Estimated by a model fitted to DFT

crystal; method; remark; work of separation [J/m²]
Fm-3m Ag(110) on P-3m1 Ag2F(10-10); estimated r²SCAN+rVV10; -; 1.6
P-3m1 TiTe2(0001) on P63/mmc WS2(0001); estimated r²SCAN+rVV10; this method failed a lab check: work of separation; 0.27
cubic InP (111)B with a cubic GaAs (111)B overlayer; estimated r²SCAN+rVV10; -; 1.62
tetragonal Sn (100) with a cubic FeRh (110) overlayer; estimated r²SCAN+rVV10; -; 2.54